Rough figures, taken from calculations and perturbed at random.

Here the dopant energy at the interface relative to that in bulk Si0.5Ge0.5 for Si0.5Ge0.5 on Ge(001) with a substitutional Ga impurity (Ge or Si site) at the interface (at a coverage of 1.55 × 10¹⁴ atoms cm⁻²) (remark: the alloy is an ordered stand-in) is given by approximate HSE06 as about -0.19 eV.
The approximate r²SCAN value of the E_seg (from bulk Si) for interstitial Cu at the Si0.75Ge0.25/Si(110) interface (at a coverage of 1.19 × 10¹⁴ atoms cm⁻²) (remark: the alloy is an ordered stand-in) is about -0.01 eV.
What does approximate r²SCAN give for the dopant energy at the interface relative to that in bulk In0.5Ga0.5As of substitutional Mg on the Al, Ga or In site at the In0.5Al0.5As/In0.5Ga0.5As(001) heterointerface (at a coverage of 0.72 × 10¹⁴ atoms cm⁻²)? 0.0 eV.
According to approximate r²SCAN, the dopant energy at the interface relative to that in bulk Si0.25Ge0.75 for Sb_Ge or Sb_Si at the Ge/Si0.25Ge0.75(001) heterointerface (at a coverage of 1.59 × 10¹⁴ atoms cm⁻²) (remark: the alloy is an ordered stand-in) equals about -0.04 eV.
Result for substitutional P on Ge or Si sites at the Si0.5Ge0.5/Si(001) interface (at a coverage of 1.69 × 10¹⁴ atoms cm⁻²) (remark: the alloy is an ordered stand-in), approximate HSE06 level, E_seg (from bulk Si): 0.0 eV.
Approximate HSE06 predicts the E_seg (from bulk Ge) for Br as an interstitial at the interface of Ge on Si(111) (1.95×10¹⁴ per cm²) (remark: another sort of site lies lower) to be 0.01 eV.
